Surrogate-model predictions

Crystal; Space group; Case; Method; Remark; Transition level above valence band (+1/0) [eV]
monoclinic HfO2; P21/c; Fe on Hf's site next to a vacancy of O; ML-DFT-HSE06; shallow levels aren't counted; 2.51